{"compound": "amorphous Si60Al22Y18 oxide", "method": "ML-HSE06", "remark": "a learned potential made the glass", "estimated bandgap with tail states [eV]": 5.8}
{"compound": "orthorhombic ordered Li2AgSb0.5P0.5", "space_group": "#38", "system": "Ag–Li exchange defect, charge: 0", "method": "ML-r2SCAN", "formation energy of a close antisite pair [eV]": 0.4}